Q: What does ML-r²SCAN give for monoclinic Tl2KPO4 (space group Cm)?
A: The formation energy from the elements is -1.87 eV/atom.

Q: What does ML-HSE give for a (101) slab of tetragonal Ga2CdGeAs4 (space group I-42m) (from the bulk band edges)?
A: The E_vac − E_VBM is 4.96 eV.

Task: estimate the ML-r2SCAN+U result for rhombohedral Ho3AsO6 (space group R-3).
Answer: elastic shear modulus 57 GPa

Task: estimate the ML-r2SCAN+rVV10 result for monoclinic In31SiTe16Se32 (space group Cm).
Answer: elastic shear modulus 10.6 GPa

Q: What does ML-r²SCAN give for tetragonal RuMg (space group P4/nmm) (remark: without LO-TO splitting)?
A: The highest optical phonon frequency at Γ is 306 1/cm.

Q: What does ML-r2SCAN with HSE06's shift give for non-crystalline (TeO2)0.66(ZrO2)0.34 (remark: a learned potential made the glass; this method failed a lab check)?
A: The predicted band gap energy by the Tauc method is 3.75 eV.

Task: estimate the ML-r2SCAN+rVV10 result for monoclinic Sn2N3Cl (space group C2/c) (remark: without LO-TO splitting).
Answer: highest optical phonon frequency at Γ 2056 1/cm

Task: estimate the ML-r2SCAN+U result for monoclinic VNbO5 (space group Cc).
Answer: hole mass 3.03 mₑ